Task: estimate the ML-HSE06 hybrid DFT result for a (111) slab of Sr2Te3O8 (C2/c) (from the bulk band edges).
Answer: E_vac − E_VBM 6.45 eV

Q: What does ML-r2SCAN meta-GGA give for Zr3AlN (Cmcm)?
A: The mean linear CTE at 300 K is 6.8 ppm/°C.

Task: estimate the ML-r2SCAN+U result for Ca3Fe5Bi3Mo2O21 (Cc).
Answer: average electron effective mass 6.3 m₀

Q: What does ML-HSE06 hybrid DFT give for amorphous Sb53Y36Mg11 oxynitride with 7% N (remark: a learned potential made the glass)?
A: The estimated gap with tail states is 3.55 eV.

Task: estimate the ML-r2SCAN meta-GGA result for La2MgRh4Sn3 (P-4m2).
Answer: unscreened plasma frequency 3.44 eV

Task: estimate the ML-HSE06 hybrid DFT result for As0.2Sb0.25Se0.55 glass (remark: a learned potential made the glass).
Answer: estimated bandgap without tail states 1.91 eV

Task: estimate the ML-r2SCAN+U+rVV10 result for Mo14H28CoAl2O20 (P-1).
Answer: mh 13.2 m₀

Task: estimate the ML-r2SCAN meta-GGA result for a dilute Al solute in Mo (Im-3m).
Answer: enthalpy of dissolution of the solute from its elemental form -0.65 eV

Q: What does ML-r2SCAN meta-GGA give for a (01-15) slab of Y12ZnGa5Co5Au (R-3m)?
A: The workfunction is 3.21 eV.

Q: What does an ML model of a learned potential give for glassy SiTaScOx (Si:Ta:Sc = 54:27:19)?
A: The mass per unit volume is 3.87 g/cm³.

Task: estimate the ML-r2SCAN+rVV10 with HSE06 band edges result for an Al(111)/SrZn2As2(0001) Schottky contact, fit 2 (remark: this method failed a lab check).
Answer: electron injection barrier 0.69 eV

Q: What does ML-r2SCAN on a learned potential's paths give for antimony vacancy hopping in ZnSb2 (C2/c) (path: the easiest)?
A: The migration energy is 0.63 eV.